Approximate values: calculated results with some random noise added.

Approximate PBE0 binding energy (> 0 is attractive) for Sc_Hf^{-} + V_O^{0} -> (Sc_Hf-V_O)^{-} for the (V_O + Sc_Hf) complex in orthorhombic HfO2 (Pca2_1): about -0.05 eV.
The approximate r²SCAN number for the upper-bound migration barrier for 3D percolation of diffusion of interstitial iron in 4H-SiC (neutral charge state, unpaired electrons: 2) is 2.5 eV.
According to approximate r²SCAN, the E(d = 4.54 Å) − E(nearest pair) for q = 0 (lowest found) for the (Sn_Ga + C_N) complex in GaN equals about 0.55 eV.
If approximate r2SCAN+rVV10 with HSE06 band edges is used for GeS(001) [Pnma]/LiTa3O8(110) [C2/c], the resulting conduction band lineup (GeS measured from LiTa3O8) is 0.03 eV.
Estimated segregation energy from bulk In0.25Ga0.75N for interstitial Cu at the In0.25Ga0.75N/GaN(0001) interface (0.95×10¹⁴ per cm²) (approximate r²SCAN): about 0.03 eV.
Estimated valence band lineup (Ge measured from Si0.65625Ge0.34375) for Ge/SiGe (Ge content 34.375%), pseudomorphic on Ge(110) (approximate HSE06 + SOC): 0.61 eV.
With the approximate HSE06 + SOC functional, the E_seg relative to the bulk for the As-doped a-Ti0.50(Si,Ge)0.50/Si0.5Ge0.5 contact (wide-cell sample 6, dopant on Ge site 6 in plane 4, with 2 Ge and 2 Si neighbors) works out to -0.57 eV.
Result for the (Zr_Al + Hf_Al) complex in alpha-Al2O3, approximate r²SCAN level, E(d = 3.85 Å) − E(nearest pair) for q = +2 (lowest found): about 0.1 eV.
The table lists the approximate r2SCAN+rVV10 with HSE06 band edges conduction band lineup (MoS2 measured from Nb2O5) for MoS2(0001) [P6_3/mmc]/Nb2O5(100) [C2/c] as -0.02 eV.
Applied to O on As's site next to interstitial H in zinc-blende GaAs (F-43m), approximate r²SCAN gives the binding energy (> 0 is attractive) for O_As^{+} + H_i^{-} -> (O_As-H_i)^{0} as 1.99 eV.
Estimated highest solute-jump saddle-point energy E_sp for V_Ga-mediated Al_Ga diffusion in GaP (3- charge state) (approximate r²SCAN): 1.75 eV.
Estimated metastable double donor level (2+/+) below E_c for the (V_O + C_Si) complex in low quartz (SiO2) (remark: C_Si–v_O(+2) may not be converged) (approximate HSE): about 3.60 eV.
Question: For AlGaP (Al content 62.5%)/GaP, pseudomorphic on GaP(001), what is the conduction band lineup (GaP measured from Al0.625Ga0.375P) in approximate HSE06 + SOC? Answer: 0.40 eV.
